ML-r2SCAN gives Li2NbO3 (space group P1, triclinic) (at a temperature of 300 K) an isotopically pure κph of 4 W m⁻¹ K⁻¹.